Approximate values from a learned model for possibly hypothetical materials:

[ML-HSE06 + spin-orbit coupling] In0.5625Ga0.4375As0.1875P0.75Sb0.0625/AlGaAs (31.25% Al) interface on GaAs(110) (remark: this method failed a lab check): conduction band offset of Al0.3125Ga0.6875As with respect to In0.5625Ga0.4375As0.1875P0.75Sb0.0625 = 0.3 eV
[ML-HSE06 + spin-orbit coupling] In0.3125Ga0.6875As0.75Sb0.25/AlPSb (75% Sb) interface on InAs0.3125P0.6875(110) (remark: this method failed a lab check): conduction band offset of AlP0.25Sb0.75 with respect to In0.3125Ga0.6875As0.75Sb0.25 = 0.8 eV